Machine-learning estimates, not calculations

estimated r2SCAN+rVV10 gives IrGe(101) (Pnma) grown on HfRu(100) (Pm3̄m) a work of separation W_sep of 4.67 J/m^2.
estimated r2SCAN+rVV10 predicts that Cmcm YSi(001) on I4/mmm Ba3In2O6(001) (remark: this method failed a lab check: work of separation) has a work of separation W_sep of 1.42 J/m^2.
estimated r2SCAN+rVV10 gives TaSi₂(101̄1) (P6₄22) grown on TmIn₃(100) (Pm3̄m) a work of separation W_sep of 2.36 J/m^2.
estimated r2SCAN+rVV10 gives Cmcm ZrTe5(010) on Cmcm TiSi2(021) a work of separation W_sep of 0.61 J/m^2.
estimated r2SCAN+rVV10 predicts that TaB₂(101̄1) (P6/mmm) grown on TiRu(110) (Pm3̄m) has a work of separation W_sep of 4.64 J/m^2.
estimated r2SCAN+rVV10 predicts that InGaSb₂(100) (P4̄m2) [zincblende (110)] grown on Cu₂GeSe₃(010) (Cc) has a work of separation W_sep of 0.66 J/m^2.
estimated r2SCAN+rVV10 predicts that I4/mmm La2BiO2(101) on Cmce CoGe2(111) has a work of separation W_sep of 1.34 J/m^2.
estimated r2SCAN+rVV10 gives Ta₂Ni(110) (I4/mcm) grown on ZnTiO₃(0001) (R3̄) (remark: this method failed a lab check: work of separation) a work of separation W_sep of 3.62 J/m^2.
estimated r2SCAN+rVV10 predicts that Ni₃C(101̄4) (R3̄c) grown on Ar(110) (Fm3̄m) (remark: this method failed a lab check: work of separation) has a work of separation W_sep of 0.21 J/m^2.
estimated r2SCAN+rVV10 gives FeCo(110) (Pm3̄m) grown on Co₂MnSi(111) (Fm3̄m) a work of separation W_sep of 4.44 J/m^2.
estimated r2SCAN+rVV10 predicts that TaP(101) (I4₁md) grown on InF₃(101̄4) (R3̄c) (remark: this method failed a lab check: work of separation) has a work of separation W_sep of 2.04 J/m^2.
estimated r2SCAN+rVV10 gives PtGe₂(110) (Pnnm) grown on GdAlO₃(001) (Pnma) (remark: this method failed a lab check: work of separation) a work of separation W_sep of 0.77 J/m^2.
estimated r2SCAN+rVV10 gives scheelite-structured CaMoO₄(001) with a Ca(001) overlayer (remark: this method failed a lab check: a work of adhesion's change between two substrates) a work of separation W_sep of 1.39 J/m^2.
estimated r2SCAN+rVV10 gives WC(112̄0) (P6̄m2) grown on YB₄(100) (P4/mbm) a work of separation W_sep of 2.79 J/m^2.
estimated r2SCAN+rVV10 gives HoMg(110) (Pm3̄m) grown on NaScO₂(101̄4) (R3̄m) (remark: this method failed a lab check: work of separation) a work of separation W_sep of 1.12 J/m^2.
estimated r2SCAN+rVV10 gives ZnF₂(101) (P4₂/mnm) grown on BaSb₂O₆(112̄0) (P3̄1m) a work of separation W_sep of 0.97 J/m^2.